Compound	Space group	Functional	Fermi-surface rms average of vF [×10⁵ m/s]
tetragonal ZrNi₉Sb₂ (zirconium nickel antimonide)	P4/mmm	ML-DFT (r2SCAN)	2.37
hexagonal CsV₃F₉ (cesium vanadium fluoride)	P6/mmm	ML-r2SCAN+U	1.11
tetragonal LaScAg intermetallic	P4/nmm	ML-DFT (r2SCAN)	3.45
orthorhombic ZrTi₅Zn₆ intermetallic	Immm	ML-DFT (r2SCAN)	2.60
orthorhombic LaCu₂Ag intermetallic	Pmmn	ML-DFT (r2SCAN)	4.74
LaF3Zn2	P6/mmm	ML-DFT (r2SCAN)	6.38
tetragonal Ti₂TaZnN (titanium tantalum zinc nitride)	P4/mmm	ML-DFT (r2SCAN)	2.71
tetragonal Sc₂RuSn intermetallic	P4/mmm	ML-DFT (r2SCAN)	5.94
tetragonal MgV₂Ni₂Ge₂ (magnesium vanadium nickel germanide)	I4̄m2	ML-DFT (r2SCAN)	2.33
hexagonal Sc₅GaSn₃ intermetallic	P6₃/mcm	ML-DFT (r2SCAN)	2.51
monoclinic Pd₄GaCu₅ intermetallic	C2/m	ML-DFT (r2SCAN)	7.65
La2Ru3Ga6	P-62m	ML-DFT (r2SCAN)	3.61
tetragonal Ba₄AlSb₄ (barium aluminum antimonide)	P4₂/nmc	ML-r2SCAN+rVV10	2.37
tetragonal Co₄FeNi intermetallic	P4/mcc	ML-DFT (r2SCAN)	4.70
hexagonal SrSn₃Se₄ (strontium tin selenide)	P6₃/mmc	ML-r2SCAN+rVV10	4.39
Sc3Fe2Pd7	R-3m	ML-DFT (r2SCAN)	2.90